## Mo(110) [Im-3m]/SiC(100) [F-43m]
ML-r²SCAN+rVV10 results
interfacial dipole: -1.55 eV

## GaCu3Sc2 (space group P63/mmc, #194)
ML-r²SCAN results
VLT (10 nm film): 27.4 %